CsYZnTe3 in Cmcm, (010) surface | ML-r2SCAN+rVV10 | surface energy γ: 0.29 J m-2
trigonal KNa₃Fe₄Pb₄Cl₂₄ in P3̄1c | ML-r2SCAN+U+rVV10 | electron effective mass m*: 32 m₀
monoclinic DyTm₃Ag₄Ge₄ in P2/m | ML-r2SCAN meta-GGA | incompressibility: 91 GPa
amorphous Sn₂₆.₁Zr₄.₄B₃.₄O₆₆.₁ | ML-r2SCAN+rVV10 (remark: a learned potential made the glass) | density ρ: 6.12 g/cm³